| Crystal | Space group | Theory | Result |
|---|---|---|---|
| KLiZnO2 | C2/c | ML-DFT (r2SCAN) | m_h* 2.97 m0 |
| H4 N3 Rb1 Si1 | #62 | ML-r²SCAN+rVV10 | m_h* 2.90 m0 |
| P2 Pd1 S6 | #146 | ML-r²SCAN+rVV10 | m_h* 1.68 m0 |
| Ti2Os4AlSb | P4/mmm | ML-DFT (r2SCAN) | m_h* 0.259 m0 |
| Ce1 Cl5 Rb2 | #107 | ML-r²SCAN+rVV10 | m_h* 48 m0 |
| O6 Rb1 U1 W1 | #74 | ML-r²SCAN+U | m_h* 13.6 m0 |
| Ba1 La2 Mn1 O5 | #140 | ML-r²SCAN+U | m_h* 8.6 m0 |
| Na5 O6 Tc1 | #12 | ML-DFT (r2SCAN) | m_h* 8.3 m0 |
| Bi1 I1 Mn1 N2 | #12 | ML-r²SCAN+rVV10 | m_h* 1.59 m0 |
| Br8 Hg2 K1 V1 | #2 | ML-r²SCAN+rVV10 | m_h* 7.8 m0 |
| LaGeTaO6 | P312 | ML-DFT (r2SCAN) | m_h* 3.22 m0 |
| C8H10CuNS | R3 | ML-r²SCAN+rVV10 | m_h* 6.8 m0 |
| Cs1 I6 Li5 | #12 | ML-r²SCAN+rVV10 | m_h* 1.29 m0 |
| Br1 H1 O1 Tl2 | #11 | ML-r²SCAN+rVV10, averaged at 300 K | mean hole effective mass m_h* 0.87 m0 |
| Al2 Be2 O7 Sr2 | #166 | ML-r²SCAN+rVV10, without spin-orbit coupling, averaged at 300 K, over all directions | mean hole effective mass m_h* 2.31 m0 |
| CsLiCa2Cl6 | R3 | ML-r²SCAN+rVV10 | m_h* 7.5 m0 |
| ErB12H12 | C2/c | ML-DFT (r2SCAN) | m_h* 6.4 m0 |
| F6 H1 Rh1 | #12 | ML-r²SCAN+rVV10 | m_h* 10.0 m0 |
| Al2 Sb2 Te6 | #146 | ML-r²SCAN+rVV10 | m_h* 0.61 m0 |
| K5 S4 Sc3 Te6 Y2 | #140 | ML-r²SCAN+rVV10 | m_h* 0.63 m0 |
| Br6 Eu1 Fr2 Tl1 | #7 | ML-r²SCAN+rVV10 | m_h* 2.05 m0 |
| Ca1 Cu1 Pu1 Te3 | #63 | ML-r²SCAN+rVV10 | m_h* 0.84 m0 |
| CsLiBS2 | P-1 | ML-r²SCAN+rVV10 | m_h* 2.64 m0 |
| Pd1 Pt3 S4 Si4 | #15 | ML-r²SCAN+rVV10 | m_h* 0.50 m0 |
| Fr3YTa2O8 | P-3m1 | ML-DFT (r2SCAN) | m_h* 5.2 m0 |
| Hg1 Te8 Zn7 | #4 | ML-DFT (r2SCAN) | m_h* 0.58 m0 |
| Bi12CoO20 | I23 | ML-r²SCAN+U | m_h* 3.18 m0 |
| B5 Er3 O12 | #53 | ML-DFT (r2SCAN) | m_h* 6.8 m0 |
| N6 Rh2 S5 Sn1 | #73 | ML-DFT (r2SCAN) | m_h* 2.13 m0 |
| H4 O5 Rb1 Sb1 | #2 | ML-DFT (r2SCAN) | m_h* 16.8 m0 |
| O5 Pa1 Rb1 Si1 | #15 | ML-DFT (r2SCAN) | m_h* 2.53 m0 |
| Cs3MgBP6 | R-3m | ML-HSE06 with spin-orbit coupling where it matters, averaged at 300 K, over all directions | avg. m_h* at the HSE06 level 1.85 m0 |